R-3m RbTbS2(0001) deposited on Im-3 IrAs3(100); ML-r2SCAN+rVV10 (remark: this method failed a lab check); work of separation 0.4 J/m^2
Pnma SrGd2O4(001) deposited on P6_3/mmc Ta3AlC2(0001); ML-r2SCAN+rVV10 (remark: this method failed a lab check); work of separation 2.1 J/m^2
ordered GeSe1.2S0.8 (space group P-6m2), carriers: electrons; ML-HSE06 with spin-orbit coupling where it matters, over all directions; average electron effective mass 0.4 m₀
K0.5Ag0.5NbO3/KNbO3 on KNbO3(001); an ML model of a dielectric-dependent hybrid + spin-orbit coupling (remark: this method failed a lab check); VBM of K0.5Ag0.5NbO3 relative to KNbO3 0.3 eV
amorphous Ge32Ga11As57; ML-r2SCAN+rVV10 (remark: a learned potential made the glass); dens. 5.1 g cm⁻³
P-4m2 AlGaAs2(001) [zincblende (100)] deposited on Fm-3m TiN(100); ML-r2SCAN+rVV10 (remark: this method failed a lab check); work of separation 1.0 J/m^2
InI3Cl6 (space group C2/c), (101) surface; ML-r2SCAN+rVV10; surface energy per unit area 0.2 J/m^2
Pd3Al (space group Pmmn), palladium interstitial migration, path: the easiest; ML-r2SCAN on a learned potential's paths; E_mig 0.3 eV
ordered Mg0.75Zn2.25GeTe2 (space group P6_3/mcm); ML-r2SCAN, from the Fermi surface; average plasma frequency ω_p 0.8 eV
I41md TaAs(001) on Cmce P(010); ML-r2SCAN+rVV10 with HSE06 band edges (remark: this method failed a lab check); n-type SBH 0.3 eV
C15H13ClTa2O2S (space group P-1); ML-r2SCAN+rVV10; predicted band gap 2.6 eV
Cu3Cr4S8 (space group R3m); ML-DFT (r2SCAN); room-temperature resistivity 116 μΩ-cm